Estimates from a network trained on simulations for real and hypothetical materials.

Q: What does ML-r²SCAN+rVV10 give for the WS₂ bilayer (space group No. 160) (remark: this method failed a lab check)?
A: The W_sep is 0.344 J/m².

Q: What does ML-r²SCAN+rVV10 give for hexagonal aluminum monotelluride (space group P6₃/mmc)?
A: The conduction-band effective mass is 0.41 m_e.